Estimates, from a fitted model

For each compound: ML-estimated volume per atom [Å³/atom]; ML-estimated highest phonon frequency [THz]; ML-estimated Debye temperature [kelvins]
ClKO₄Pb₄ | 22.5 16 153
F₂Nb₄O₁₂Sr₃ | 13.73 27 423
TaH6N3O | 9.23 100 320
Hg(SH)₂·H₂S | 16.56 69 164
Ga0.99Y0.01 | 19.15 7.2 303
monoclinic GaH₅C₅Br₃Sb (P2₁/c, #14) | 17.88 91 159
PrZnB5O10 | 9.27 40 658
Al₄Cs₁₁F₂₄Na | 19.40 18 228
Al3V3Cd2Se6S26 | 23.9 17 220
CePdSb₃ | 25.1 5.8 216
B₂F₈Zn | 11.78 33 315
cubic Mo₀.₄Nb₀.₆N₀.₉₈ (Fm-3m, #225) | 10.36 17 622
Cl₆Cu₇O₈S₂ | 16.06 33 257
S₅SiTb₂ | 21.2 17 305
Ce₂CoS₅Sr | 22.3 11 280
Co0.09Fe0.91 | 11.84 9.4 441
K2NaBiO3 | 19.41 17 238
CClF₄Ti | 16.56 40 225
Br₇Rb₃Zn₂ | 34.3 6.9 133
LiCSeO3F3 | 13.25 41 255
tetragonal O₁₀Si₄SrW (P4/ncc, #130) | 13.97 35 420
monoclinic K₂MoS₆Se (P2₁/c, #14) | 25.8 16 196
Ba₂.₉₉Ho₁.₀₁Bi₃ | 39.2 4.4 149
AuH₉I₃NSi₅ | 19.31 75 157